Within ML-r²SCAN+rVV10, I4/mmm Sr4P2O (101) deposited on Cmcm CsCuO (100) (remark: this method failed a lab check) is found to have an ideal work of separation of 0.80 J/m^2. P-3m1 SrMg2As2 (0001) deposited on Pbcm PbO (100) was studied in ML-r²SCAN+rVV10 (remark: this method failed a lab check), where its ideal work of separation equals 0.43 J/m^2. I41/amd TiO2 (112) deposited on I41/amd TiO2 (101) was studied in ML-r²SCAN+rVV10 (remark: this method failed a lab check), where its ideal work of separation equals 1.19 J/m^2. Within ML-r²SCAN+rVV10, P213 CoSi (110) deposited on P63mc CdBr2 (0001) [4H polytype] (remark: this method failed a lab check) is found to have an ideal work of separation of 0.23 J/m^2. Within ML-r²SCAN+rVV10, Fm-3m PrH2 (111) deposited on P-3m1 Ge2As2Te5 (0001) (remark: this method failed a lab check) is found to have an ideal work of separation of 1.03 J/m^2. Within ML-r²SCAN+rVV10, C2/m SrBi2O4 (100) deposited on P4/nmm ThOS (001) (remark: this method failed a lab check) is found to have an ideal work of separation of 0.31 J/m^2. Within ML-r²SCAN+rVV10, P-3m1 TiSe2 (0001) deposited on R3m KNO3 (11-20) (remark: this method failed a lab check) is found to have an ideal work of separation of 0.18 J/m^2. R-3m Bi2GeTe4 (0001) deposited on P42/mnm ZnSb2O6 (100) was studied in ML-r²SCAN+rVV10 (remark: this method failed a lab check), where its ideal work of separation equals 0.33 J/m^2. Pm-3n W (110) deposited on P42/mmc PtS (101) was studied in ML-r²SCAN+rVV10 (remark: this method failed a lab check), where its ideal work of separation equals 3.63 J/m^2. P-31m Li2ZrF6(10-10) on R-3m MgAl2Se4(0001) was studied in ML-r²SCAN+rVV10 (remark: this method failed a lab check), where its ideal work of separation equals 0.17 J/m^2. Im-3m K (110) deposited on I4/mmm Pr2O2Te (103) was studied in ML-r²SCAN+rVV10 (remark: this method failed a lab check), where its ideal work of separation equals 0.44 J/m^2. Within ML-r²SCAN+rVV10, I4/mmm Ba2HfS4 (001) deposited on P-6m2 InSe (0001) (remark: this method failed a lab check) is found to have an ideal work of separation of 0.28 J/m^2. Within ML-r²SCAN+rVV10, Fm-3m Th(100) on Pnma SrV2O6(001) (remark: this method failed a lab check) is found to have an ideal work of separation of 2.94 J/m^2. Within ML-r²SCAN+rVV10, I41/amd TiO2 (101) deposited on R-3m KErS2 (0001) (remark: this method failed a lab check) is found to have an ideal work of separation of 0.41 J/m^2. Within ML-r²SCAN+rVV10, Pna21 MgSiN2(100) on P63mc ZnS(0001)B [4H polytype], fit 2 (remark: this method failed a lab check) is found to have an ideal work of separation of 1.54 J/m^2. Within ML-r²SCAN+rVV10, C2/m Nb6C5 (11-1) deposited on P2/c GdTaO4 (001) (remark: this method failed a lab check) is found to have an ideal work of separation of 1.76 J/m^2.